The following values are all machine-learning estimates of the named functional's results, rather than calculations or measurements. Some random noise has been added.

Using estimated HSE06, we find that the binding energy of the complex (positive means attraction) for neutral pair from neutral constituents for B on Ge's site next to interstitial C in alpha-quartz GeO2 (P3121) is about 3.96 eV.
Within the estimated HSE06 approximation, the binding energy (positive if they attract) (between neutral defects) for a nearest-neighbor Y_{Si}–Sᵢ pair in silicon takes the value 2.16 eV.
Estimated r2SCAN | Sn(100) in contact with TiSi2(001) (C54 structure) across an interface containing 6.0e14 N atoms per square centimetre (remark: not checked against measurements) | relaxed work of separation | about 0.5 J m-2
[estimated r2SCAN] The interface segregation energy (lowest-energy interface site minus semiconductor bulk site) for the N_i defect in the interfacial region of Ti3Rh5 (relaxed from COD 1523696)/Si(111) (remark: an idealized interface) is about -1.5 eV.
According to estimated HSE06, the binding energy (neutral defects, energy released on pairing) for the complex formed by phosphorus incorporated on the germanium sublattice and barium incorporated on the germanium sublattice in zinc blende Si0.5Ge0.5 (ordered alloy) equals 1.4 eV.
According to estimated HSE06, the pair binding energy (positive if bound) for neutral defects for the complex formed by Zn at an interstitial site and Fe at an interstitial site in A-La2O3 equals 1.39 eV.
If estimated r2SCAN is used for Ti3Pd5 on Si(110) with one B atom in place of a host Si atom at the interface (remark: an idealized interface), the resulting best-site segregation energy (interface minus semiconductor interior) is -0.72 eV.
Result for an extra F atom between lattice sites at the plane of contact between RhBi (relaxed from COD 9008914) and Si(001) (remark: an idealized interface), estimated r2SCAN level, segregation energy: -1.1 eV.
As for interstitial Zn next to interstitial Zr in 2H-WSe2 (P63/mmc), the binding energy (positive if they attract) (between neutral defects) with estimated HSE06 comes out at 0.91 eV.
In the estimated r2SCAN description of Yb (fcc) on Ge(111) with the Zn_i defect at the interface (remark: an idealized interface), the segregation energy is about -2.7 eV.
The table lists the estimated r2SCAN dopant segregation energy for vanadium at an interstitial site where Hf3Si2 meets Si(001) (remark: an idealized interface) as -2.6 eV.
Evaluating the segregation energy per atom (most stable interface position minus a position inside the semiconductor) for the S-on-Si substitution at the interface of PtGe (MnP type) on Si(001) (remark: an idealized interface) with estimated r2SCAN gives about -2.07 eV.
Going by estimated HSE06, the binding energy (cost of moving the two defects far apart, all species neutral) for a complex of one Nb atom in place of a host W atom and one H atom in place of a host Se atom at nearest-neighbour separation in ML WSe2 should be 0.95 eV.
Here the E_bind (positive means attraction) for neutral defects for a defect pair of a Re-on-Ge substitution and a Cu interstitial defect in zinc-blende Si₀.₅Ge₀.₅ (compositionally ordered alloy) is given by estimated HSE06 as 1.5 eV.
Q: What is the estimated r2SCAN+rVV10 interfacial work of separation (both surfaces relaxed, impurity retained by the one that binds it more strongly) for the Ag(001)-on-TaSi2(0001) (C40 type) interface carrying 3.0 atoms/nm² of Cl (remark: this method has passed no lab check, and failed one on pairs that react)? A: 0.79 J m-2.
Question: For an interstitial Mn atom trapped by a dopant-vacancy complex of composition N2V in diamond cubic silicon (remark: all defects neutral), what is the interstitial trapping energy in estimated HSE06? Answer: 1.9 eV.
The estimated HSE06 value of the complex binding energy for neutral defects (positive means attraction) for the complex formed by a single vacancy and a Pd interstitial in elemental silicon is 3.8 eV.
[estimated r2SCAN] The bulk-to-interface segregation energy for Zn on the Si sublattice at the interface that Si(001) forms with Hf0.6Mg0.4O1.6 (remark: an idealized interface; a learned potential made the glass) is about -0.05 eV.
